Estimates for ideal, clean interfaces

Formula & Theory & Remark & Result \\
\hline
P4/mmm MnAl(001) on R-3m KPrTe2(0001) & estimated r2SCAN+rVV10 & this method failed a lab check: work of separation & work per unit area to separate the interface into two free surfaces 0.3 J/m² \\
P63mc Ru7B3(0001) on Fm-3m Au(111) & estimated r2SCAN+rVV10 & - & work per unit area to separate the interface into two free surfaces 3.2 J/m² \\
Im-3m Li(100) on Fm-3m Ca(100) & estimated r2SCAN+rVV10 & - & work per unit area to separate the interface into two free surfaces 0.9 J/m² \\
CaMg2As2(10-11) grown on SrCl2(111) & estimated r2SCAN+rVV10 & - & work per unit area to separate the interface into two free surfaces 0.3 J/m² \\
Nb5Te4(110) grown on HfIr3(100) & estimated r2SCAN+rVV10 & - & work per unit area to separate the interface into two free surfaces 2.7 J/m² \\
Fm-3m Pt(100) on Cmcm Fe3Al2Si4(021) & estimated r2SCAN+rVV10 & - & work per unit area to separate the interface into two free surfaces 5 J/m² \\
ZrSi2(010) grown on Zr(0001) & estimated r2SCAN+rVV10 & - & work per unit area to separate the interface into two free surfaces 4.5 J/m² \\
P63/mmc Dy(10-11) on Pmmn Cu3Sn(021) & estimated r2SCAN+rVV10 & - & work per unit area to separate the interface into two free surfaces 2.6 J/m² \\
Cu2ZnGeTe4(001) grown on CsBr(100) & estimated r2SCAN+rVV10 & - & work per unit area to separate the interface into two free surfaces 0.3 J/m² \\
film of RuAl(110) on GeO2(110) (rutile structure) & estimated r2SCAN+rVV10 & this method failed a lab check: a work of adhesion's change between two substrates & reversible work per unit area to separate the interface into two free surfaces 1.6 J/m² \\
HfMo2(110) grown on Ir3Si(001) & estimated r2SCAN+rVV10 & - & work per unit area to separate the interface into two free surfaces 6 J/m² \\
film of Au(001) on B-terminated YB2(0001) (aluminium diboride structure) & estimated r2SCAN+rVV10 & this method has passed no lab check, and failed one on pairs that react & reversible work per unit area to separate the interface into two free surfaces 3.3 J/m² \\